Estimates, from a fitted model

For each compound: ML-estimated band gap [eV]; ML-estimated enthalpy of formation from the elements [eV/atom]; ML-estimated Debye temperature [kelvin]; ML-estimated highest zone-center phonon frequency [wavenumbers]
Rb$_2$Hg$_3$I$_8$ = 2.53 -0.74 91.4 186
Si$_4$As$_4$Fe = 0.91 -0.21 443 459
BaMn(VO$_4$)$_2$ = 1.51 -2.51 360 919
K2Sb0.95Cr0.05S3 [P21/c] = 1.89 -0.97 186 379
Ba$_2$Cu$_2$ZrS$_5$ = 1.43 -1.66 279 339
AgInPtS2 = 0.99 -0.51 191 361
In$_{0.31}$Al$_{0.69}$N = 3.64 -1.12 655 770
Ga0.85In0.15As = 1.19 -0.38 318 269